Rough figures, taken from calculations and perturbed at random.

With exchange and correlation described by approximate r2SCAN meta-GGA, the dopant energy at the interface relative to that in bulk Si0.5Ge0.5 for tellurium substituted for germanium or silicon at the interface of Si0.5Ge0.5 grown on Si(001) (1.69 x 10^14 cm^-2) (remark: the alloy is an ordered stand-in) is about -0.09 eV.
In the case of N incorporated on the As sublattice at the AlAs-on-GaAs(001) interface (0.78 x 10^14 cm^-2), the dopant energy at the interface relative to that in bulk AlAs from approximate r2SCAN meta-GGA is 0.0 eV.
If approximate r2SCAN meta-GGA is used for Cu (interstitial) at the boundary between the Si0.75Ge0.25 layer and the underlying Si(110) (0.6 x 10^14 cm^-2) (remark: the alloy is an ordered stand-in), the resulting dopant energy at the interface relative to that in bulk Si0.75Ge0.25 is about -0.12 eV.
For substitutional Zn on the Ga or In site at the In0.5Ga0.5As/InP(001) heterointerface (1.43 x 10^14 cm^-2), the dopant energy at the interface relative to that in bulk InP expected from approximate r2SCAN meta-GGA is -0.18 eV.
Approximate HSE06 hybrid DFT predicts the dopant energy at the interface relative to that in bulk GaAs for substitutional Mn on the Ga or In site at the In0.5Ga0.5P/GaAs(001) heterointerface (1.56 x 10^14 cm^-2) to be about -0.3 eV.
Turning to In in place of Ge or Si at the interface of Ge on Si0.25Ge0.75(001) (0.79×10¹⁴ per cm²) (remark: the alloy is an ordered stand-in), the approximate r2SCAN meta-GGA segregation energy relative to bulk germanium amounts to about 0.1 eV.
In this work, the dopant energy at the interface relative to that in bulk GaN for B in place of Ga or In at the interface of In0.25Ga0.75N on GaN(0001) (2.85×10¹⁴ per cm²) at the approximate r2SCAN meta-GGA level is about -0.60 eV.
With the approximate HSE06 hybrid DFT functional, the dopant energy at the interface relative to that in bulk Si0.75Ge0.25 for boron substituted for germanium or silicon at the interface of Si0.75Ge0.25 grown on Si(001) (1.69 x 10^14 cm^-2) (remark: the alloy is an ordered stand-in) works out to about -0.02 eV.
The segregation energy relative to bulk germanium obtained with approximate r2SCAN meta-GGA for lead replacing germanium or silicon at the interface of Si0.5Ge0.5 grown on (001)-oriented germanium (0.78 x 10^14 cm^-2) (remark: the alloy is an ordered stand-in) is 0.03 eV.
Using approximate r2SCAN meta-GGA, we find that the dopant energy at the interface relative to that in bulk GaAs for substitutional Ge on the Ga or In site at the In0.25Ga0.75As/GaAs(001) heterointerface (1.56 x 10^14 cm^-2) is -0.07 eV.
We report the approximate HSE06 hybrid DFT dopant energy at the interface relative to that in bulk Si0.25Ge0.75 for interstitial Cu at the Ge/Si0.25Ge0.75(001) interface (1.59 x 10^14 cm^-2) (remark: another sort of site lies lower; the alloy is an ordered stand-in) as about -0.04 eV.
The dopant energy at the interface relative to that in bulk Al0.25Ga0.75N obtained with approximate r2SCAN meta-GGA for the Al0.25Ga0.75N/GaN(0001) heterojunction with an interfacial Cu interstitial (2.85 x 10^14 cm^-2) is -0.01 eV.
In this work, the dopant energy at the interface relative to that in bulk Si0.5Ge0.5 for tellurium replacing germanium or silicon at the interface of Si0.5Ge0.5 grown on (001)-oriented germanium (0.78 x 10^14 cm^-2) (remark: the alloy is an ordered stand-in) at the approximate r2SCAN meta-GGA level is about 0.13 eV.
The approximate HSE06 hybrid DFT dopant energy at the interface relative to that in bulk In0.25Ga0.75As for substitutional Cd on the Ga or In site at the In0.25Ga0.75As/GaAs(001) heterointerface (1.56 x 10^14 cm^-2) is 0.10 eV.
Evaluating the segregation energy relative to bulk silicon for In in place of Ge or Si at the interface of Si on Si0.75Ge0.25(001) (1.66×10¹⁴ per cm²) (remark: the alloy is an ordered stand-in) with approximate r2SCAN meta-GGA gives about -0.18 eV.
Going by approximate r2SCAN meta-GGA, the dopant energy at the interface relative to that in bulk Al0.25Ga0.75As for N in place of As at the interface of Al0.25Ga0.75As on GaAs(001) (0.78×10¹⁴ per cm²) should be -0.04 eV.
